Predictions of a model fitted to DFT for possibly hypothetical materials

| formula | space group | functional | mean lattice thermal conductivity with one isotope of each element at 300 K by the Boltzmann equation in r2SCAN [W/(m K)] |
|---|---|---|---|
| Ca2ZrO4 | #95 | ML-r2SCAN | 7.6 |